BaW₃O₆(VO₄)₂ [P2₁/m] by ML-r2SCAN+U and HSE06 => low-frequency dielectric constant 17.0
Zn₄TeSe₂S [I4̄2m] by ML-DFT (r2SCAN) => low-frequency dielectric constant 9.8
Ta₃Ga₄SbO₁₆ [C222] by ML-hybrid DFT (HSE06) => low-frequency dielectric constant 20.3
Rb₂PO₃F [P2₁] by ML-DFT (r2SCAN) => low-frequency dielectric constant 5.92
KEu₂AgF₉ (potassium europium silver fluoride) [P1̄] by ML-r2SCAN and HSE06 => low-frequency dielectric constant 8.5
Gd₁₁Y₅S₂₄ (gadolinium yttrium sulfide) [C2] by ML-r2SCAN and HSE06 => low-frequency dielectric constant 15.8
In(PoO3)F [P21/c] by ML-r2SCAN and r2SCAN+rVV10 => low-frequency dielectric constant 17.6
GaTiO₃ (gallium titanium oxide) [P2₁/m] by ML-r2SCAN+U and HSE06 => low-frequency dielectric constant 14.7